Estimated by a model fitted to DFT

Fd-3m Si (100) covered by Pbam PbZrO3 (001) by ML-predicted r2SCAN+rVV10 -> work of separation 1.26 J/m²
P4_2/mnm IrO2 (110) covered by I4/mmm TiAl3 (001) by ML-predicted r2SCAN+rVV10 -> work of separation 4.76 J/m²
Pm-3m ThRh3(111) on P-421c Pd4Se(100) by ML-predicted r2SCAN+rVV10 -> work of separation 3.74 J/m²
Fm-3m Pd (110) covered by Fm-3m ThSe (100) by ML-predicted r2SCAN+rVV10 -> work of separation 3.76 J/m²
P4/mbm Nb3B2 (100) covered by Im-3m W (100) by ML-predicted r2SCAN+rVV10 -> work of separation 6.56 J/m²
Ni (001)/Mn5Si3-structured Ti5Si3 (10−10) by ML-predicted r2SCAN+rVV10 (remark: this method has passed no lab check, and failed one on pairs that react) -> work of separation 5.2 J/m²
P4_2/mnm TiO2 (100) covered by P-6m2 WC (10-11) by ML-predicted r2SCAN+rVV10 (remark: this method failed a lab check: work of separation) -> work of separation 2.21 J/m²
Fm-3m LaTe(100) on P4/nmm PbClF(001) by ML-predicted r2SCAN+rVV10 (remark: this method failed a lab check: work of separation) -> work of separation 0.39 J/m²
Pnma Sr3GeO (100) covered by Im-3m Na (110) by ML-predicted r2SCAN+rVV10 (remark: this method failed a lab check: work of separation) -> work of separation 0.43 J/m²
Pt3Sn (111)/C40-structured NbSi2 (0001) by ML-predicted r2SCAN+rVV10 (remark: this method has passed no lab check, and failed one on pairs that react) -> work of separation 3.78 J/m²
P6/mmm TaB2(10-11) on C2/m BaBiO3(111) by ML-predicted r2SCAN+rVV10 (remark: this method failed a lab check: work of separation) -> work of separation 2.83 J/m²
P2_13 ZrOS (100) covered by C2/m Al2O3 (100) by ML-predicted r2SCAN+rVV10 -> work of separation 1.32 J/m²
P63/m Nb3Se4(10-10) on P4/mmm MnAl(001) by ML-predicted r2SCAN+rVV10 -> work of separation 1.79 J/m²
Pm-3n Nb3Au(100) on P63/mmc Tc(10-11) by ML-predicted r2SCAN+rVV10 -> work of separation 4.96 J/m²
P-6m2 TaN(10-11) on R-3m NiCl2(0001) by ML-predicted r2SCAN+rVV10 (remark: this method failed a lab check: work of separation) -> work of separation 0.61 J/m²
Cmcm Pd3S(111) on P-3m1 ZrS2(0001) by ML-predicted r2SCAN+rVV10 (remark: this method failed a lab check: work of separation) -> work of separation 1.21 J/m²
Cd (0001)/Si-terminated caesium chloride-structured RuSi (111) by ML-predicted r2SCAN+rVV10 (remark: this method has passed no lab check, and failed one on pairs that react) -> work of separation 1.41 J/m²
I4/mcm Mo2B (101) covered by Pnnm PtGe2 (010) by ML-predicted r2SCAN+rVV10 -> work of separation 3.34 J/m²
I4_1md NbAs (103) covered by P6_3/mmc PtSb (10-10) by ML-predicted r2SCAN+rVV10 -> work of separation 1.01 J/m²
P6/mmm TiB2(10-12) on Fm-3m Fe3Al(110) by ML-predicted r2SCAN+rVV10 -> work of separation 4.67 J/m²
I-42d ZnSiAs2 (110) covered by I-42d CuInS2 (110) by ML-predicted r2SCAN+rVV10 -> work of separation 1.51 J/m²
Cmcm TiSi2(010) on Pnma PtSi(011) by ML-predicted r2SCAN+rVV10 -> work of separation 2.89 J/m²
Pm-3m PdCu3 (111) covered by P6/mmm SrPd5 (0001) by ML-predicted r2SCAN+rVV10 -> work of separation 3.45 J/m²
Fm-3m YN (100) covered by R-3m Th3N4 (01-15) by ML-predicted r2SCAN+rVV10 -> work of separation 0.76 J/m²